In place of calculations or measurements, all entries below give a machine-learned model's estimate of what the named method would yield. Some random noise has been added.

[ML-estimated r²SCAN] The dopant segregation energy (best interface site relative to the semiconductor interior, negative if the interface is preferred) for the Al_Si substitutional defect at the buried interface of TiAl2-covered Si(001) (remark: an idealized interface) is -1.3 eV.
The ML-estimated r²SCAN functional places the segregation energy per atom (most stable interface position minus a position inside the semiconductor) for In substituting for Si placed at the Au-on-Si(110) interface (remark: an idealized interface) at -1.6 eV.
If ML-estimated r²SCAN is used for one Ru atom in an interstitial position at the Ni2Si/Ge(001) interface (remark: an idealized interface), the resulting segregation energy is -2.1 eV.
The table lists the ML-estimated r²SCAN best-site segregation energy for a single Ni interstitial at the interface between GdSi and Si(110) (remark: an idealized interface) as about -2.1 eV.
The ML-estimated r²SCAN prediction for the segregation energy (negative when the best interface site is more stable than a site inside the semiconductor) of an interface between YAu and Si(110) containing substitutional N (remark: an idealized interface) is -3.44 eV.
